According to ML-r²SCAN+rVV10, non-crystalline SnO2-In2O3-MgO (20.7 mol% MgO and 14.9 mol% In2O3, balance SnO2) (remark: a learned potential made the glass) has a formation energy of -1.93 eV/atom. According to ML-r²SCAN+rVV10, non-crystalline BaO/Al2O3/P2O5-doped SiO2 (13.3 mol% BaO, 5.5 mol% Al2O3 and 5 mol% P2O5) (remark: a learned potential made the glass) has a formation energy of -3.00 eV/atom. At the ML-DFT (r2SCAN) level, a-Al18Fe62Ni20 (remark: a learned potential made the glass) shows a formation energy of -0.05 eV/atom. According to ML-r²SCAN+rVV10, non-crystalline Si0.6Zr0.21B0.15Ca0.04OxNy (N/(N+O) = 0.26) (remark: a learned potential made the glass) has a formation energy of -2.51 eV/atom. At the ML-DFT (r2SCAN) level, a-B4La38Ni58 (remark: a learned potential made the glass) shows a formation energy of -0.27 eV/atom. According to ML-r²SCAN+rVV10, non-crystalline As11Se18Te71 (remark: a learned potential made the glass) has a formation energy of 0.11 eV/atom. According to ML-r²SCAN+rVV10, non-crystalline Al2O3-La2O3-HfO2 (22 mol% La2O3 and 16.5 mol% HfO2, balance Al2O3) (remark: a learned potential made the glass) has a formation energy of -3.43 eV/atom. At the ML-r²SCAN+rVV10 level, non-crystalline TeO2-GeO2-Ta2O5 (32.5 mol% GeO2 and 4.7 mol% Ta2O5, balance TeO2) (remark: a learned potential made the glass) shows a formation energy of -1.48 eV/atom. According to ML-DFT (r2SCAN), non-crystalline B23Ca18Fe42P17 (remark: a learned potential made the glass) has a formation energy of -0.21 eV/atom. According to ML-r²SCAN+rVV10, non-crystalline Te0.8Si0.2O2 (remark: a learned potential made the glass) has a formation energy of -1.43 eV/atom. At the ML-r²SCAN+rVV10 level, non-crystalline In76S24 (remark: a learned potential made the glass) shows a formation energy of -0.20 eV/atom. According to ML-DFT (r2SCAN), a-Co57Nb22P21 (remark: a learned potential made the glass) has a formation energy of -0.28 eV/atom. At the ML-r²SCAN+rVV10 level, non-crystalline La0.77Al0.12Hf0.06Y0.05OxNy (N/(N+O) = 0.32) (remark: a learned potential made the glass) shows a formation energy of -2.90 eV/atom. At the ML-r²SCAN+rVV10 level, amorphous Si72Bi18B10 oxide (remark: a learned potential made the glass) shows a formation energy of -2.67 eV/atom. According to ML-r²SCAN+rVV10, non-crystalline Ge8S21Se71 (remark: a learned potential made the glass) has a formation energy of 0.03 eV/atom. According to ML-r²SCAN+rVV10, non-crystalline Si0.69B0.16K0.15OxNy (N/(N+O) = 0.64) (remark: a learned potential made the glass) has a formation energy of -1.62 eV/atom. According to ML-r²SCAN+rVV10, non-crystalline La2O3-SiO2-ZnO (33.3 mol% La2O3 and 28 mol% ZnO, balance SiO2) (remark: a learned potential made the glass) has a formation energy of -3.21 eV/atom. At the ML-r²SCAN+rVV10 level, amorphous C33H27Si27N13 at 2.103 g/cm³ (remark: a learned potential made the glass) shows a formation energy of -0.09 eV/atom. At the ML-DFT (r2SCAN) level, a-Al49B16Co35 (remark: a learned potential made the glass) shows a formation energy of -0.17 eV/atom. According to ML-r²SCAN+rVV10, amorphous Lu3Sn3Se94 (remark: a learned potential made the glass) has a formation energy of -0.01 eV/atom. According to ML-r²SCAN+rVV10, non-crystalline Al2O3-TiO2-Ta2O5 (47.3 mol% TiO2 and 4.6 mol% Ta2O5, balance Al2O3) (remark: a learned potential made the glass) has a formation energy of -3.24 eV/atom. According to ML-r²SCAN+rVV10, non-crystalline C36Fe10Te54 (density 2.331 g/cm³) (remark: a learned potential made the glass) has a formation energy of 0.21 eV/atom. At the ML-r²SCAN+rVV10 level, non-crystalline Sr0.74Mg0.26O (remark: a learned potential made the glass) shows a formation energy of -2.88 eV/atom. According to ML-r²SCAN+rVV10, non-crystalline Ba21Ge7S20Te52 (remark: a learned potential made the glass) has a formation energy of -0.58 eV/atom.